ML estimates for known or invented materials

YZrV4 (space group F-43m, #216)
functional: ML-DFT (r2SCAN)
interband imaginary permittivity ε″ at 2 eV: 27.9

Mg6Nb4Zn3Co3Mo2 (space group Cmmm, #65)
functional: ML-DFT (r2SCAN)
interband imaginary permittivity ε″ at 2 eV: 29.0